Estimates, from a fitted model

Columns: ML-estimated highest zone-center phonon frequency [cm-1]; ML-estimated average atomic volume [Å³ per atom]; ML-estimated melting point T_m [K]; ML-estimated characteristic Debye temperature [kelvin]
CoS3Zr = 360, 18.58, 1500, 313
Cs2KMnB6N6 = 1900, 16.90, 1200, 307
Au0.9P0.1 = 210, 17.01, 1100, 141
LaGe4 = 220, 21.3, 1100, 282
As0.59Bi1.41O3 [P21/c] = 740, 15.96, 1000, 234